# A fitted model's guesses for known or invented materials (not first-principles results)

[ML-r2SCAN+rVV10 with HSE06 band edges] Cd3GeTe4 (P-43m), point defect Cs_Cd (remark: further charges may be stable): transition level above valence band (+1/0) = 0.21 eV
[ML-r2SCAN meta-GGA] eta-carbide-type Ti4Ni2O, (Ni_Ti + Ti_Ni) defect complex, charge: 0: energy to exchange two nearby atoms = 1.57 eV
[ML-r2SCAN+rVV10] SrCu2MoSe3S (Pnma): electron effective mass = 1.46 electron masses
[an ML model of the study of adsorption in HSE06 (starting from r2SCAN's structures)] (100) pentaniobium trisilicide surface (I4/mcm): adsorption energy of H by HSE06 = -1.15 eV
[ML-r2SCAN meta-GGA] Ba4Sc2Ti2O11 (P4/mmm): static dielectric constant = 51.8
[ML-r2SCAN+rVV10] NbN(100)/single-layer α-In2Se3 (tetrahedral In down): unrelaxed work of separation = 1.47 J/m²
[ML-r2SCAN+rVV10] Ce(111) on SiC(110) (zinc blende structure) (remark: this method failed a lab check): work of separation = 3.38 J/m²
[ML-r2SCAN meta-GGA] (001) Sc6Ni5Ir surface (Cmmm): work function = 3.55 eV